# Neural-network predictions for real and hypothetical materials

Calculations on Mg3Te2Se (P2_1) with ML-r2SCANh yield an estimated band gap of 3.64 eV.
Calculations on GaN covered by Ti0.6Tb0.4O1.8 with ML-r2SCAN with hybrid band edges (remark: a learned potential made the glass; this method failed a lab check; 4f levels left out) yield a conduction band offset (Ti0.6Tb0.4O1.8 minus GaN) of 0.96 eV.